* F-terminated diamond(100) covered by TiRe: ML-r²SCAN with HSE06 band edges (remark: this method failed a lab check) n-type Schottky barrier 0.7 eV
* ZnO(0001) covered by ZrB12: ML-r²SCAN with HSE06 band edges (remark: this method failed a lab check) n-type Schottky barrier -0.8 eV
* HfC on Si(111), with segregated Se: ML-r²SCAN with HSE06 band edges (remark: this method failed a lab check) n-type Schottky barrier 0.3 eV
* N-terminated diamond(110) covered by NbAl3: ML-r²SCAN with HSE06 band edges (remark: this method failed a lab check) n-type Schottky barrier 2.6 eV
* AlGaN2(10-10) covered by Pt3Sn: ML-r²SCAN with HSE06 band edges (remark: this method failed a lab check) n-type Schottky barrier 2.2 eV
* InGaAs2(001) covered by Ni3Ge: ML-r²SCAN with HSE06 band edges (remark: this method failed a lab check) n-type Schottky barrier 0.0 eV
* Ni3Sn4 on GaSb(001): ML-r²SCAN with HSE06 band edges (remark: this method failed a lab check) n-type Schottky barrier 0.4 eV
* LaZn5 on GaN(10-10): ML-r²SCAN with HSE06 band edges (remark: this method failed a lab check) n-type Schottky barrier 1.0 eV
* ZnO(000-1) covered by Nb2Se3: ML-r²SCAN with HSE06 band edges (remark: this method failed a lab check) n-type Schottky barrier 0.7 eV
* Ta3Sn on Si(110), with segregated Pt: ML-r²SCAN with HSE06 band edges (remark: this method failed a lab check) n-type Schottky barrier 0.6 eV
* CdS(10-10) covered by Lu5Si3: ML-r²SCAN with HSE06 band edges (remark: this method failed a lab check) n-type Schottky barrier -0.1 eV
* HfW2 on Si(111): ML-r²SCAN with HSE06 band edges (remark: this method failed a lab check) n-type Schottky barrier 0.3 eV
* ZnS(001) covered by Sc5Sn3: ML-r²SCAN with HSE06 band edges (remark: this method failed a lab check) n-type Schottky barrier 0.8 eV
* Si(100) covered by Sc3RuC4, with Sr segregated at the interface: ML-r²SCAN with HSE06 band edges (remark: this method failed a lab check) n-type Schottky barrier 0.2 eV
* Si(111) covered by ZrRuSi, with Al segregated at the interface: ML-r²SCAN with HSE06 band edges (remark: this method failed a lab check) n-type Schottky barrier 0.4 eV
* ScPd3 on Ge(001): ML-r²SCAN with HSE06 band edges (remark: this method failed a lab check) n-type Schottky barrier 0.5 eV